# Estimates from a network trained on simulations for real and hypothetical materials (not simulated directly)

ML-r2SCAN+rVV10 run on ReHg7P16 (Fmmm) finished: ε″(633 nm) = 12
ML-r2SCAN+rVV10 run on Sr2PtSbN (P21/m) finished: ε″(633 nm) = 6
ML-r²SCAN run on Ca4Pt3Ni (Pmm2) finished: ε″(633 nm) = 15
ML-r²SCAN run on La3Li2 (P4/mmm) finished: ε″(633 nm) = 17
ML-r2SCAN+rVV10 run on BaPtTe (R3m) finished: ε″(633 nm) = 10
ML-r²SCAN run on Sc2IrGa3 (Fmmm) finished: ε″(633 nm) = 20
ML-r²SCAN run on Ba2Pd2Cd (Immm) finished: ε″(633 nm) = 12
ML-r²SCAN run on La7Zr9ScCu7Rh16 (P3m1) finished: ε″(633 nm) = 22
ML-r²SCAN run on YTe10Ag2 (P-421m) finished: ε″(633 nm) = 15
ML-r²SCAN run on SrPdGa6 (P4/mmm) finished: ε″(633 nm) = 20
ML-r²SCAN run on PdCu6Zn2 (C2/m) finished: ε″(633 nm) = 7
ML-r²SCAN run on Ti2Nb2V10Zn2Ga3 (P4mm) finished: ε″(633 nm) = 28